Br6 Cl9 Rh5 (Pbcm, orthorhombic); ML-r²SCAN; r2SCAN electronic dielectric constant 5.6
Bi2 O7 Ru2 (Pmm2, orthorhombic); ML-HSE06, on the structure from r2SCAN+rVV10; high-frequency dielectric constant (HSE06) 10
K4SnO3 (Cc); ML-HSE; ion-clamped dielectric constant 3.1
BaCdS2 (P3m1); ML-r²SCAN; r2SCAN electronic dielectric constant 5.0
Ag3 Br9 In2 (P6₃/mmc, hexagonal); ML-HSE; ion-clamped dielectric constant 3.8
FrNb(AsO4)2 (R3); ML-r²SCAN; ion-clamped dielectric constant 3.2
Al1 Ga1 Li2 Ni2 O6 (C2, monoclinic); ML-HSE; ion-clamped dielectric constant 3.8
Mg1 O6 Pb1 Sn1 Sr1 (P-1, triclinic); ML-r2SCANh; ion-clamped dielectric constant 3.9
Ga1 Ge1 O3 (C2/c, monoclinic); ML-r²SCAN; r2SCAN electronic dielectric constant 3.9
C4 F2 O2 Tl1 (P-1, triclinic); ML-r²SCAN; ion-clamped dielectric constant 3.1
Br3 Cr1 Rb1 (C2/c, monoclinic); ML-r2SCAN+U+rVV10 and HSE06; ion-clamped dielectric constant 3.2
γ-K₂CO₃; ML-r²SCAN; ion-clamped dielectric constant 2.3
Ag2 Ge1 Hg1 Se4 (P-4, tetragonal); ML-r²SCAN; r2SCAN electronic dielectric constant 10
Ge1 Se4 Te1 (P2₁/c, monoclinic); ML-r2SCAN and r2SCAN+rVV10; ion-clamped dielectric constant 9
Al1 As1 Se4 (P-42c, tetragonal); ML-HSE; ion-clamped dielectric constant 5.5
Cd1 Mg1 O2 (Pna2₁, orthorhombic); ML-HSE; ion-clamped dielectric constant 3.5
Ca2 Cr1 N4 Zn1 (I-42m, tetragonal); ML-HSE; ion-clamped dielectric constant 6.3
B1 F4 Li1 (Pnma, orthorhombic); ML-r²SCAN; r2SCAN electronic dielectric constant 1.9
Al1 Cr3 Se8 Zn2 (R-3m, rhombohedral); ML-r2SCAN and PBEsol+U; ion-clamped dielectric constant 11
CaGe(VO4)2 (C2/m); ML-HSE; ion-clamped dielectric constant 3.5
Mg1 Nb6 O16 (Pm, monoclinic); ML-r²SCAN; ion-clamped dielectric constant 5.3
Al1 Br1 S1 (I-43d, cubic); ML-HSE; ion-clamped dielectric constant 3.3
Al2 Ga1 Lu2 O12 Sc1 Zn3 (R3m, rhombohedral); ML-HSE; ion-clamped dielectric constant 3.5
O6 Pb1 Ta2 (P4/mmm, tetragonal); ML-HSE; ion-clamped dielectric constant 5.2